Neural-network predictions for materials that may not exist (not simulated directly).

Calculations on amorphous Ge29Si31Te40 with an ML model of a learned potential yield a mass density ρm of 4.56 g cm⁻³.
Calculations on amorphous Al2O3-doped La2O3 (20 mol% Al2O3) with an ML model of a learned potential yield a mass density ρm of 5.55 g cm⁻³.
Calculations on amorphous Ge79La21 oxynitride with 38% N with an ML model of a learned potential yield a mass density ρm of 4.67 g cm⁻³.
Calculations on amorphous S92Sb8 with an ML model of a learned potential yield a mass density ρm of 2.36 g cm⁻³.
Calculations on amorphous S79Ta21 oxide with an ML model of a learned potential yield a mass density ρm of 3.72 g cm⁻³.
Calculations on amorphous SiO2-Ta2O5-MgO (molar ratio 80.4:11.7:7.8) with an ML model of a learned potential yield a mass density ρm of 3.30 g cm⁻³.
With an ML model of a learned potential, we obtain for amorphous Si0.92Mg0.08O1.59N0.22 a mass density ρm of 2.37 g cm⁻³.
With an ML model of a learned potential, we obtain for amorphous Si0.84Al0.13Sc0.03O1.65N0.18 a mass density ρm of 2.38 g cm⁻³.
With an ML model of a learned potential, we obtain for amorphous Sc2O3-Y2O3-Al2O3-SiO2 (molar ratio 37.3:30.9:13.6:18.2) a mass density ρm of 4.10 g cm⁻³.
Calculations on amorphous Si51Ge39Ga10 with an ML model of a learned potential yield a mass density ρm of 4.27 g cm⁻³.
Calculations on amorphous Ge47Se47Ga6 with an ML model of a learned potential yield a mass density ρm of 4.71 g cm⁻³.
Calculations on amorphous S95Al5 oxynitride with 5% N with an ML model of a learned potential yield a mass density ρm of 2.90 g cm⁻³.
With an ML model of a learned potential, we obtain for amorphous Se53Al47 oxynitride with 35% N a mass density ρm of 3.70 g cm⁻³.
With an ML model of a learned potential, we obtain for amorphous Si0.48Ta0.39Ti0.13O1.1N0.73 a mass density ρm of 5.00 g cm⁻³.
Calculations on amorphous Si0.53La0.42Al0.05O0.88N0.59 with an ML model of a learned potential yield a mass density ρm of 4.61 g cm⁻³.
Calculations on amorphous Si0.55Mg0.45O1.05N0.33 with an ML model of a learned potential yield a mass density ρm of 2.73 g cm⁻³.
Calculations on amorphous Si0.94Al0.06O1.09N0.59 with an ML model of a learned potential yield a mass density ρm of 2.60 g cm⁻³.
With an ML model of a learned potential, we obtain for amorphous S80Sc12Ti5Ta3 oxynitride with 37% N a mass density ρm of 3.41 g cm⁻³.
With an ML model of a learned potential, we obtain for amorphous Ge53Te26S17Ga4 a mass density ρm of 4.78 g cm⁻³.
With an ML model of a learned potential, we obtain for amorphous Si54La46 oxynitride with 22% N a mass density ρm of 4.63 g cm⁻³.
Calculations on a-AlSiTaOxNy (Al:Si:Ta = 42:42:16, O:N = 95:5) with an ML model of a learned potential yield a mass density ρm of 3.42 g cm⁻³.
With an ML model of a learned potential, we obtain for amorphous Si0.33Al0.3Mg0.27Sr0.1O1.02N0.31 a mass density ρm of 3.02 g cm⁻³.
With an ML model of a learned potential, we obtain for amorphous Te62S22Ga16 a mass density ρm of 5.07 g cm⁻³.
Calculations on amorphous Te86As14 with an ML model of a learned potential yield a mass density ρm of 5.75 g cm⁻³.
Calculations on amorphous Y45Si29Mg26 oxide with an ML model of a learned potential yield a mass density ρm of 4.02 g cm⁻³.
With an ML model of a learned potential, we obtain for amorphous Ge27Te49Ga24 a mass density ρm of 5.18 g cm⁻³.
Calculations on amorphous Sc0.45Si0.35Ta0.2O1.29N0.39 with an ML model of a learned potential yield a mass density ρm of 4.47 g cm⁻³.
Calculations on amorphous La0.4Si0.4Al0.2O0.94N0.51 with an ML model of a learned potential yield a mass density ρm of 4.55 g cm⁻³.
Calculations on amorphous Si0.63Sc0.37O1.53N0.19 with an ML model of a learned potential yield a mass density ρm of 2.83 g cm⁻³.
Calculations on amorphous Si0.54Al0.4Y0.06O1.59N0.12 with an ML model of a learned potential yield a mass density ρm of 2.69 g cm⁻³.
Calculations on amorphous Mg0.46Si0.39La0.15O0.96N0.34 with an ML model of a learned potential yield a mass density ρm of 3.59 g cm⁻³.
Calculations on amorphous Sr0.49Si0.28Sc0.23O0.83N0.37 with an ML model of a learned potential yield a mass density ρm of 3.90 g cm⁻³.